a crystalline Nb3Mo/ZrO2 gate stack, with 4.5 O/nm² at the interface was studied in ML-r2SCAN (remark: a learned potential made the glass), where its W_sep (unrelaxed) equals 3.26 J/m^2.
Ru3Pb on amorphous HfO2 was studied in ML-r2SCAN (remark: a learned potential made the glass), where its W_sep (unrelaxed) equals 0.37 J/m^2.
Within ML-r2SCAN, a crystalline NbTaC2/HfSiO4 gate stack (remark: a learned potential made the glass) is found to have a W_sep (unrelaxed) of 1.18 J/m^2.
a Ni3Mn/HfO2 gate stack was studied in ML-r2SCAN (remark: a learned potential made the glass), where its W_sep (unrelaxed) equals 1.93 J/m^2.
Within ML-r2SCAN, a Pt3Hf/Al2O3 gate stack, with 2 O/nm² at the interface (remark: a learned potential made the glass) is found to have a W_sep (unrelaxed) of 2.64 J/m^2.
Within ML-r2SCAN, crystalline NbTcC2 on amorphous HfO2 with 4.5 O/nm² between them (remark: a learned potential made the glass) is found to have a W_sep (unrelaxed) of 2.90 J/m^2.
Within ML-r2SCAN, an Ir3Au/Al2O3 gate stack (remark: a learned potential made the glass) is found to have a W_sep (unrelaxed) of 0.90 J/m^2.
a largely disordered Be3Pt/SiO2 gate stack was studied in ML-r2SCAN (remark: a learned potential made the glass), where its W_sep (unrelaxed) equals 2.12 J/m^2.
Within ML-r2SCAN, PtNb on amorphous HfO2 (remark: a learned potential made the glass) is found to have a W_sep (unrelaxed) of 2.97 J/m^2.
IrV on amorphous SiO2 was studied in ML-r2SCAN (remark: a learned potential made the glass), where its W_sep (unrelaxed) equals 1.58 J/m^2.
a CuGa/Al2O3 gate stack was studied in ML-r2SCAN (remark: a learned potential made the glass), where its W_sep (unrelaxed) equals 0.68 J/m^2.
a crystalline Zr3ScN4/ZrO2 gate stack was studied in ML-r2SCAN (remark: a learned potential made the glass), where its W_sep (unrelaxed) equals 2.49 J/m^2.
Within ML-r2SCAN, largely disordered Ru3Pb on amorphous HfO2 (remark: a learned potential made the glass) is found to have a W_sep (unrelaxed) of 1.00 J/m^2.
an Y3Ir/Al2O3 gate stack was studied in ML-r2SCAN (remark: a learned potential made the glass), where its W_sep (unrelaxed) equals 3.21 J/m^2.
a Sn3Ta/HfO2 gate stack was studied in ML-r2SCAN (remark: a learned potential made the glass), where its W_sep (unrelaxed) equals 0.54 J/m^2.
a crystalline ScTaC2/ZrO2 gate stack was studied in ML-r2SCAN (remark: a learned potential made the glass), where its W_sep (unrelaxed) equals 2.23 J/m^2.
an Al3V/ZrO2 gate stack, with 2 O/nm² at the interface was studied in ML-r2SCAN (remark: a learned potential made the glass), where its W_sep (unrelaxed) equals 2.43 J/m^2.
Within ML-r2SCAN, an InAg/HfSiO4 gate stack, with 7 O/nm² at the interface (remark: a learned potential made the glass) is found to have a W_sep (unrelaxed) of 2.10 J/m^2.
Nb3Mg on amorphous HfO2 was studied in ML-r2SCAN (remark: a learned potential made the glass), where its W_sep (unrelaxed) equals 2.27 J/m^2.
Within ML-r2SCAN, a Pb3Zn/ZrO2 gate stack (remark: a learned potential made the glass) is found to have a W_sep (unrelaxed) of 0.29 J/m^2.
Within ML-r2SCAN, SbPt on amorphous SiO2 (remark: a learned potential made the glass) is found to have a W_sep (unrelaxed) of 0.04 J/m^2.
Within ML-r2SCAN, a Mo3Tl/ZrO2 gate stack (remark: a learned potential made the glass) is found to have a W_sep (unrelaxed) of 1.02 J/m^2.
a crystalline PtC/HfO2 gate stack was studied in ML-r2SCAN (remark: a learned potential made the glass), where its W_sep (unrelaxed) equals 1.87 J/m^2.
an AuPt/HfO2 gate stack, with 7 O/nm² at the interface was studied in ML-r2SCAN (remark: a learned potential made the glass), where its W_sep (unrelaxed) equals 2.39 J/m^2.
MnSi3 on amorphous HfSiO4 with 2 O/nm² between them was studied in ML-r2SCAN (remark: a learned potential made the glass), where its W_sep (unrelaxed) equals 1.26 J/m^2.
a crystalline Hf3TiC4/HfO2 gate stack, with 2 O/nm² at the interface was studied in ML-r2SCAN (remark: a learned potential made the glass), where its W_sep (unrelaxed) equals 3.92 J/m^2.
Within ML-r2SCAN, a crystalline Ti3WN4/Al2O3 gate stack (remark: a learned potential made the glass) is found to have a W_sep (unrelaxed) of 1.40 J/m^2.
ScTc on amorphous ZrO2 was studied in ML-r2SCAN (remark: a learned potential made the glass), where its W_sep (unrelaxed) equals 4.26 J/m^2.
largely disordered Cu3Ba on amorphous ZrO2 with 4.5 O/nm² between them was studied in ML-r2SCAN (remark: a learned potential made the glass), where its W_sep (unrelaxed) equals 2.64 J/m^2.
Within ML-r2SCAN, a crystalline SiAlN2/Al2O3 gate stack (remark: a learned potential made the glass) is found to have a W_sep (unrelaxed) of 2.43 J/m^2.
Si3Zr on amorphous ZrO2 with 7 O/nm² between them was studied in ML-r2SCAN (remark: a learned potential made the glass), where its W_sep (unrelaxed) equals 2.93 J/m^2.
Within ML-r2SCAN, an Al3Sc/ZrO2 gate stack (remark: a learned potential made the glass) is found to have a W_sep (unrelaxed) of 2.36 J/m^2.